Surrogate-model predictions

HfO2, Si interstitial in charge state +2, monoclinic; surrogate r2SCAN; migration energy: 2.68 eV